Estimates, from a fitted model

Columns: ML-estimated formation enthalpy [eV/atom]; ML-estimated room-temperature thermal conductivity [W/(m K)]
TbGaS₃ is -1.65 1.44
Na₈BaTe₆ is -1.16 1.05